| compound | symmetry | system | method | remark | formation energy with the Fermi level at midgap [eV] |
|---|---|---|---|---|---|
| CaNb2N4 | Pnma | C on N's site, in the growth that favours it most | ML-r²SCAN with HSE06 band edges | further charges may be stable | 2.22 |